# Output of a DFT surrogate (not simulated directly)

Crystal & Space group & Theory & Surface energy per unit area [J m⁻²] \\
\hline
(0001)-oriented trigonal Ba$_2$Zn$_6$In surface & P-3m1, #164 & ML-r2SCAN & 0.58 \\